Estimates for ideal, clean interfaces

LaRh(010) on Ir(111) was studied in surrogate r²SCAN+rVV10, where its work of separation equals 3.3 J/m². Within surrogate r²SCAN+rVV10, FeAs₂(010) on NdRhO₃(001) is found to have a work of separation of 1.65 J/m². Within surrogate r²SCAN+rVV10, V(110) on Ca₄Sb₂O(001) (remark: this method failed a lab check: work of separation) is found to have a work of separation of 1.49 J/m². GaO₂H(100) on SrMg₂N₂(101̄1) was studied in surrogate r²SCAN+rVV10, where its work of separation equals 1.31 J/m². Within surrogate r²SCAN+rVV10, Pd₃Sn(100) on ZrW₂(100) is found to have a work of separation of 5.12 J/m². Within surrogate r²SCAN+rVV10, Ir₂P(110) on Bi₂Te₃(0001) (remark: this method failed a lab check: work of separation) is found to have a work of separation of 1.21 J/m². Within surrogate r²SCAN+rVV10, Os(0001) on HfIr₃(111) is found to have a work of separation of 6.55 J/m². Within surrogate r²SCAN+rVV10, LaRh(111) on IrAs₃(110) (remark: this method failed a lab check: work of separation) is found to have a work of separation of 2.5 J/m². TaP(101) on SrY₂O₄(100) was studied in surrogate r²SCAN+rVV10 (remark: this method failed a lab check: work of separation), where its work of separation equals 1.4 J/m². Within surrogate r²SCAN+rVV10, CuAlSe₂(110) on CuGaS₂(110) is found to have a work of separation of 1.26 J/m². BaSnO₃(100) on Ba₄As₂O(001) was studied in surrogate r²SCAN+rVV10, where its work of separation equals 1.67 J/m². Cmm2 V2MoO8(010) on Fm-3m ZrO2(110) was studied in surrogate r²SCAN+rVV10, where its work of separation equals 1.41 J/m². Within surrogate r²SCAN+rVV10, Pd(100) on CdCl₂(0001) (remark: this method failed a lab check: work of separation) is found to have a work of separation of 0.54 J/m². Within surrogate r²SCAN+rVV10, Cu₆Sn₅(001) on hexagonal CdSe(101̄0) (remark: this method failed a lab check: work of separation) is found to have a work of separation of 0.8 J/m². Within surrogate r²SCAN+rVV10, NbSi₂(101̄0) on TaN(101̄0) [P6̄m2] is found to have a work of separation of 2.25 J/m². β-W(110) on MnBi(101̄0) was studied in surrogate r²SCAN+rVV10, where its work of separation equals 2.96 J/m². Within surrogate r²SCAN+rVV10, ZnF₂(100) on hexagonal Si₃N₄(112̄0) is found to have a work of separation of 1.83 J/m². Within surrogate r²SCAN+rVV10, Nb₂B₃(010) on ZrSiSe(001) is found to have a work of separation of 2 J/m². P63/mmc Ti3AlC2(0001) on P-31c Ti6O(0001) was studied in surrogate r²SCAN+rVV10, where its work of separation equals 4.52 J/m². Cu₃NbS₄(110) on SrN₂O₆(110) was studied in surrogate r²SCAN+rVV10, where its work of separation equals 0.7 J/m². Within surrogate r²SCAN+rVV10, AuSn(101̄0) on TiW(100) [bcc (100)] is found to have a work of separation of 3.05 J/m². Within surrogate r²SCAN+rVV10, P-3m1 PtSe2(0001) on P213 FeSi(100) (remark: this method failed a lab check: work of separation) is found to have a work of separation of 1.41 J/m². Within surrogate r²SCAN+rVV10, RbBr(100) on KCl(100) is found to have a work of separation of 0.19 J/m². Pm-3m TiTc(111) on Fd-3m LaNi2(100) was studied in surrogate r²SCAN+rVV10, where its work of separation equals 3.65 J/m².